## LiTe2Y (space group #166)
ML-DFT (r2SCAN) results
second-order elastic constant C11: 72 GPa

## ordered NiSb0.5As0.5 (space group #187)
ML-DFT (r2SCAN) results
reflectance at 633 nm: 63.7 %

## Bi2Pd2Sr (space group #129)
ML-r²SCAN+rVV10 results
interband imaginary permittivity ε″ at 5 eV: 7.19

## CaI2(0001) (P-3m1) with a VB2(10-11) (P6/mmm) overlayer
ML-r²SCAN+rVV10 with HSE06 band edges results
remark: this method failed a lab check
p-SBH: 2.78 eV